Values estimated by a neural network for possibly hypothetical materials (not first-principles results)

- Ta21Ti21Nb3Al3F8 (P4/mmm): ML-r2SCAN compression modulus 150 GPa
- Zn2SnSiAs4 (I-4), point defect Va_As: ML-HSE06 (remark: further charges may be stable) (0/+1) CTL above the VBM 0.56 eV
- rubidium hafnium oxide (Rb2HfO3) (C2/m): ML-r2SCAN hole effective mass 4.1 m_0
- junction between AlAsP (P fraction 0.375) and Ge, (001) orientation, at the in-plane lattice constant of In0.3125Ga0.6875P: ML-HSE06 + SOC (remark: this method failed a lab check) conduction-band offset (Ge minus AlAs0.625P0.375) 0.26 eV
- Au(001)/rock salt-structured KCl(110) stack: ML-r2SCAN+rVV10 with HSE06 band edges barrier height Φ_Bn 3.36 eV
- amorphous Sc2O3/Y2O3-doped SiO2 (2.1 mol% Sc2O3 and 2.1 mol% Y2O3): ML-HSE06 (remark: a learned potential made the glass) estimated E_gap (incl. tail states) 6.24 eV
- amorphous Nb2O5-TeO2-WO3 (36.4 mol% TeO2 and 23.8 mol% WO3, balance Nb2O5): ML-r2SCAN with HSE06's shift (remark: a learned potential made the glass; this method failed a lab check) estimated Tauc gap 3.81 eV
- ZrTe5 (P-1): ML-r2SCAN and r2SCAN+rVV10 high-frequency dielectric constant 20.5
- amorphous As42Ge15Ga10S33: an ML model of a learned potential specific mass 3.94 g/cm^3
- Sc-Ru-Ag compound Sc8RuAg2 (C2/m), (Ag_Sc + Sc_Ag) defect complex, charge: 0: ML-r2SCAN formation energy of a close antisite pair 1.11 eV
- Al2Ge4O11 (P21/c): ML-r2SCAN+rVV10 average LTC at 300 K excluding isotope scattering, from r2SCAN Boltzmann transport calculations 6.5 W m-1 K-1
- Ca3Ti2O7(100) [Cmc2_1] on ScAlN2(100) [Pmc2_1] [wurtzite (11-20)]: ML-r2SCAN+rVV10 (remark: this method failed a lab check) ideal work of separation (W_sep) 1.95 J/m^2
- BaSiGe3O9 (C222_1): ML-r2SCAN m_e* 0.45 m_0
- interface between Au3Tl and HfSiO4: ML-r2SCAN (remark: a learned potential made the glass; this method failed a lab check) Φ_m,eff 4.42 eV
- La2Si7C5P4F2 (Cmc2_1), (100) facet: ML-r2SCAN E_surf 1.31 J/m^2
- YBiNi2O6 (R3): ML-r2SCAN+U hole effective mass 6.7 m_0
- amorphous Se48S30Sb22: ML-r2SCAN with HSE06's shift (remark: a learned potential made the glass; this method failed a lab check) estimated Tauc gap 1.36 eV
- RaSrHfSnO6 (F-43m): ML-r2SCAN+rVV10 formation energy per atom -3.09 eV per atom
- Zr-Pt-Cu compound ZrPt2Cu2 (Pm), (301) facet: ML-PBEsol E_surf 1.89 J/m^2
- amorphous Sr0.57Sc0.43O0.66N0.37: ML-HSE06 (remark: a learned potential made the glass) estimated E_gap (incl. tail states) 2.79 eV
- iron copper nickel oxide (FeCuNi2O7) (C2/c): ML-r2SCAN shear modulus G 81 GPa
- amorphous Bi46Lu28Al15La11 oxide: ML-r2SCAN+rVV10 (remark: a learned potential made the glass) formation energy -2.54 eV per atom
- Ir2Si(001) [Pnma]/AlP(110) [F-43m] contact: ML-r2SCAN+rVV10 with HSE06 band edges (remark: this method failed a lab check) barrier height Φ_Bn 0.77 eV
- amorphous La2O3-HfO2 (26.1 mol% HfO2, balance La2O3): ML-r2SCAN+rVV10 (remark: a learned potential made the glass) formation energy -3.71 eV per atom